1. Li3Si2Te (P63/mmc): ML-r²SCAN bulk modulus B 41.4 GPa
2. CaGe4O9 (C2), Fe_Ge, growth conditions most conducive to defect formation: ML-r²SCAN with HSE06 band edges (remark: further charges may be stable) formation energy for EF in the middle of the band gap 1.16 eV
3. Fm-3m Cu(111) contact on Fm-3m SrSe(100): ML-r²SCAN+rVV10 with HSE06 band edges (remark: this method failed a lab check) Schottky barrier height for electrons 0.79 eV
4. Ca4CuSi4Ge5Pt2 (Fmmm): ML-r²SCAN bulk modulus B 83 GPa
5. C2/m Ga2O3(100) covered by I-4 Cu2ZnSnSe4(100): ML-r²SCAN+rVV10 with HSE06 band edges valence band discontinuity ΔEv (positive if higher in Cu2ZnSnSe4) 2.14 eV
6. CsSnSe3 (P-1), F on Se's site: ML-HSE (remark: further charges may be stable) (0/+) level relative to the valence band maximum 1.39 eV
7. CaNp3Mn2Se6 (P4/nmm): ML-r²SCAN enthalpy of formation -1.62 eV atom⁻¹
8. interface between Pb(001) and BaO-terminated BaTiO3(001) (cubic perovskite structure): ML-r²SCAN+rVV10 with HSE06 band edges Schottky barrier height for electrons 2.10 eV
9. K2CaSi4O10 (P-1): ML-r²SCAN+rVV10 estimated band gap Eg 5.27 eV
10. Tb3SeO6(BO3) (P63): ML-r²SCAN modulus of rigidity 66 GPa
11. Dy2Ir2Al (C2/c), (11-1) surface: ML-r²SCAN DFT-r2SCAN adsorption energy of atomic carbon 1.91 eV
12. MgFe3 (P6_3/mmc), (10-10) face: ML-r²SCAN WF 3.78 eV